Approximate values: calculated results with some random noise added.

Property: Em (3D, upper bound); system: silicon diffusing interstitially in polar orthorhombic HfO₂ (q=0); approximate r2SCAN value: 1.96 eV.
If approximate r2SCAN is used for In migration by the interstitial mechanism in HfZrO4 (Pc, ordered ferroelectric, charge +3) (remark: r2SCAN's barrier changed by +0.40 eV from the smaller supercell to the larger, so it may not be converged in the cell's size), the resulting upper-bound migration energy Em parallel to the (0 1 0) plane is about 3.09 eV.
For a system consisting of potassium diffusing interstitially in monoclinic HfO₂ (q=+1), the approximate r2SCAN upper-bound migration energy Em parallel to the (1̄ 0 2) plane is about 2.58 eV.
The table lists the approximate r2SCAN Em (3D, upper bound) for hafnium diffusing interstitially in GaN (q=+2) (remark: In r2SCAN a form with the displaced host atom further from the guest, or the host further rearranged, lies up to 0.1 eV below the lowest compact form) as 2.07 eV.
In the approximate r2SCAN description of silicon diffusing interstitially in orthorhombic YF₃ (q=+4) (remark: 1 of the search's elastic bands or relaxations gave no result, which could hide a lower path), the Em (3D, upper bound) is about 2.54 eV.
The Em (3D, upper bound) for ruthenium diffusing interstitially in zircon-type HfSiO₄ (q=+1, unpaired electrons: 1) (remark: If the spin changes on the way, to 3 unpaired electrons, the barrier in r2SCAN could be as low as 1.05 eV; If the spin changes on the way, to 3 unpaired electrons, the barrier in HSE06 could be as low as 1.08 eV), according to approximate r2SCAN, is about 3.51 eV.
For carbon diffusing interstitially in Ru, the Em (3D, upper bound) expected from approximate r2SCAN is about 1.51 eV.
Density functional theory with approximate r2SCAN puts the Em (3D, upper bound) for Pd migration by the interstitial mechanism in ZnO (P63mc, wurtzite, charge +1, unpaired electrons: 1) at about 0.75 eV.
Entry for vacancy-assisted diffusion of substitutional chlorine on oxygen sites in α-quartz GeO₂ (q=+3) (remark: The guest and the vacancy have formal charges of one sign, so they may repel, and be kept together only by the definition): approximate r2SCAN Em (3D, upper bound) = 2.79 eV.
For Mo migration by the interstitial mechanism in La2O3 (P-3m1, hexagonal, charge +2) (remark: The lowest form's or the saddle's largest moves, in the smaller cell and then in HSE06, add up to over 0.8 Å, so HSE06's value is less sure; If the spin changes on the way, to 2 unpaired electrons, the barrier in r2SCAN could be as low as 2.43 eV; If the spin changes on the way, to 2 unpaired electrons, the barrier in HSE06 could be as low as 2.43 eV), the Em (3D, upper bound) at the approximate r2SCAN level of theory is 3.46 eV.
